Approximate values from a learned model (not calculations)

When Re4IrGe (P4mm) is calculated with ML-r2SCAN, the modulus of rigidity is 157 GPa.
When a-Ti$_{0.41}$Al$_{0.41}$Ca$_{0.18}$O$_{1.62}$ is calculated with ML-r2SCAN+rVV10 (remark: a learned potential made the glass), the E-modulus is 114 GPa.
When amorphous Hf94Ba6 oxide is calculated with ML-r2SCAN+rVV10 (remark: a learned potential made the glass), the E-modulus is 138 GPa.
We ran ML-r2SCAN on the (100) Ga$_2$Ge$_2$O$_7$ surface (P2$_1$/c) and found that its ionization potential is 8.6 eV.
When ZrZnCuTe$_3$ (C2/m) is calculated with ML-r2SCAN+rVV10, the bulk modulus B$_0$ is 44 GPa.
We ran ML-r2SCAN on the (13$\bar{4}$1) MoMn$_7$ surface (R$\bar{3}$m) and found that its work function Φ is 4.0 eV.
We ran ML-r2SCAN on FrTaV$_2$O$_8$ (C2/m) and found that its E$_f$ is -2.7 eV per atom.
When orthorhombic GeSe(100)/trigonal SnS$_2$(0001) is calculated with ML-r2SCAN+rVV10 (remark: this method failed a lab check), the work of separation (WoS) is 0.3 J/m².